Machine-learning estimates, not calculations

## film of Pd3S(110) on HfRu(110)
surrogate r2SCAN+rVV10 results
ideal work of separation: 3.7 J m⁻²

## La(111) on Ca-ended CaZrO3(010) (orthorhombic perovskite structure)
surrogate r2SCAN+rVV10 results
remark: this method failed a lab check: a work of adhesion's change between two substrates
ideal work of separation: 1.3 J m⁻²

## film of NiGe(011) on monoclinic HfO2(10-1)
surrogate r2SCAN+rVV10 results
remark: this method failed a lab check: work of separation
ideal work of separation: 1.2 J m⁻²

## film of PdAs2(100) on ScSb(100)
surrogate r2SCAN+rVV10 results
ideal work of separation: 1.3 J m⁻²